Output of a DFT surrogate for real and hypothetical materials.

We ran ML-r²SCAN on Mg8Cu2Sn in Imm2 and found that its imaginary part of the interband dielectric function at 2 eV is 26. When W0.61Mo0.39 amorphous alloy is calculated with ML-r²SCAN (remark: a learned potential made the glass), the average CN is 13. We ran ML-r2SCAN+rVV10 on In5Ag3Bi2Se5 in P4/n and found that its Pugh ratio (K/G) is 3.1. We ran ML-r²SCAN on Mg18Sc2Zn3BiPt6 in C2/m and found that its stiffness coefficient c66 is 32 GPa. When Ti6NiAg in Pm-3 is calculated with ML-r²SCAN, the stiffness coefficient c11 is 215 GPa. When CsRbIn7Cu7Te18 in Pmmn is calculated with ML-r2SCAN+rVV10, the effective mass of electrons along the crystallographic c axis is 0.5 m0. We ran ML-r²SCAN on Ba2CuBeO3S(001) in P212121 (from the bulk band edges) and found that its electron affinity χ is 2.1 eV. We ran ML-r²SCAN on Zr2Rh3Fe in Ama2 and found that its electronic DOS at the Fermi energy is 0.60 per eV per atom. We ran ML-r²SCAN on Sn2Au5Ga2 in P4/mmm and found that its real relative permittivity (n² − k²) at 633 nm is -23. When the (100) surface of AcSe2 in P21/c (from the bulk band edges) is calculated with ML-HSE, the electron affinity χ is 4.6 eV. We ran ML-r²SCAN on Ti4NbSc3 in Pmmm and found that its predicted SOC-corrected band gap is 0.0 eV. We ran ML-r2SCAN+U on Mn5Fe3(PO4)6 in P-1 and found that its energy change from FM to the most stable non-FM ordering is -10 meV per magnetic atom.